Rough figures, taken from calculations and perturbed at random.

Checked the approximate HSE06 migration barrier in all three dimensions for La hopping between interstitial positions in zincblende zinc monoselenide (+3 charge state) and got 0.99 eV.
Using approximate r2SCAN, we find that the migration barrier in all three dimensions for In migration by the vacancy mechanism in Ag (Fm-3m, fcc, on Ag's site, paired with a vacancy of Ag) is about 0.4 eV.
Here the Em in the (0 0 1) plane for migration of the Sc_{La}–V_{La} pair in hexagonal lanthanum(III) oxide (-3 charge state) is given by approximate r2SCAN as 1.79 eV.
Within the approximate HSE06 approximation, the energy barrier for migration along [0 0 1] for Al hopping between interstitial positions in orthorhombic disilicon dinitride oxide (+3 charge state) takes the value 0.52 eV.
Next is Br hopping between interstitial positions in corundum aluminium oxide (+1 charge state), where approximate HSE06 puts the migration barrier in all three dimensions at 1.2 eV.
The approximate HSE06 Em in the (0 0 1) plane for Ni migration by the vacancy mechanism in BeO (P63mc, wurtzite, on Be's site, paired with a vacancy of Be, charge -2, unpaired electrons: 2) is 1.9 eV.
The short answer is that the approximate r2SCAN Em in the (0 0 1) plane for migration of the S_{O}–V_{O} pair in hexagonal lanthanum(III) oxide (+2 charge state) is 1.95 eV.
For Ru migration by the interstitial mechanism in SiC (F-43m, 3C, charge +2), the approximate HSE06 migration barrier in all three dimensions is 3.04 eV.
